Estimated by a model fitted to DFT

| Compound | Symmetry | System | Theory | Result |
|---|---|---|---|---|
| zinc blende Si0.5Ge0.5 | F-43m | Bi–La complex (Bi_Si–La_Si), ordered alloy structure | ML-estimated DFT-HSE06 | Eb (> 0 is attractive) for neutral pair from neutral constituents 1 eV |
| 4H-silicon carbide | - | Be substituting for Si complexed with vanadium substituting for Si | surrogate DFT-HSE06 | Eb (> 0 is attractive) for Be_Si[-2] + vanadium_Si[-1] ⇌ (Be_Si–vanadium_Si)[-3] -0.84 eV |
| Si (silicon) | - | substitutional As atom complexed with vanadium in an interstitial position | estimated DFT-HSE06 | Eb (> 0 is attractive) for EF at the CBM 0.49 eV |
| monoclinic zirconia | P21/c | F–O complex (F_i–O_i) | ML-predicted DFT-HSE06 | Eb (> 0 is attractive) for F_i[-1] + O_i[-2] ⇌ (F_i–O_i)[-3] 0.08 eV |